Formula & Symmetry & System & Functional & Remark & Result \\
\hline
GaAl2Si2As3 & Pmn21 & - & ML-DD-r2SCANH & - & DD-r²SCANH direct–fundamental gap difference Eg,dir − Eg 0.03 eV \\
Ba2NdMoO6 & C2/m & - & ML-r2SCAN+U & - & E(next same-spin CB) − E(lowest CB) 0.2 eV \\
a-Ca-Ti-Mo (19 at.% Ti and 12 at.% Mo, balance Ca) & - & - & ML-DFT-r2SCAN & a learned potential made the glass & mean coordination number 12 \\
NaSmS2 & R-3m & at 300 K & ML-r2SCAN+rVV10 & - & median phonon group velocity (heat-carrying modes) 2.4 km s⁻¹ \\